# Learned estimates of DFT results for known or invented materials

ML-DFT (r2SCAN) run on La2IrCu3 [Pmmn] finished: predicted band-gap energy = 0.0 eV
ML-DFT (r2SCAN) run on CrCuIn2 [I4/mmm] finished: predicted band-gap energy = 0.0 eV
ML-DFT (r2SCAN) run on Pd5S (palladium sulfide) [C2/m, no. 12] finished: predicted band-gap energy = 0.0 eV
ML-DFT (r2SCAN) run on Mg2Ni2AgZn5 [P4/mbm] finished: predicted band-gap energy = 0.0 eV